Neural-network predictions for real and hypothetical materials (not first-principles results).

## (113)-oriented Au3TlSe2 surface [C2/m]
ML-r2SCAN meta-GGA results
ionization energy: 5.13 eV

## (010)-oriented ScLa3O6 surface [Cmc21]
ML-r2SCAN meta-GGA results
ionization energy: 5.25 eV

## (100)-oriented BeSiAsP surface [Pmm2]
ML-r2SCAN meta-GGA results
ionization energy: 5.37 eV

## TlCrGeSeS3 [R-3], (001) surface
ML-r2SCAN meta-GGA results
ionization energy: 5.04 eV

## (211)-oriented Ho2Pb2O7 surface [Fd-3m]
ML-r2SCAN meta-GGA results
remark: 4f levels left out
ionization energy: 5.45 eV

## (010)-oriented TiFeLaSrO6 surface [Pc]
ML-r2SCAN+U results
ionization energy: 5.87 eV

## (010)-oriented Ca2AsN3 surface [Cmce]
ML-r2SCAN meta-GGA results
ionization energy: 3.16 eV

## (001)-oriented V2Rh2O7 surface [C2/m]
ML-r2SCAN meta-GGA results
ionization energy: 5.46 eV

## (113)-oriented AsTeO surface [C2/m]
ML-r2SCAN meta-GGA results
ionization energy: 4.96 eV

## MgZnSe2 [P-4m2], (112) surface
ML-r2SCAN meta-GGA results
ionization energy: 6.25 eV

## (10-11)-oriented Hf6NI12 surface [R-3]
ML-r2SCAN meta-GGA results
ionization energy: 4.10 eV

## (11-4)-oriented Rh5TlS8 surface [C2/m]
ML-r2SCAN meta-GGA results
ionization energy: 5.14 eV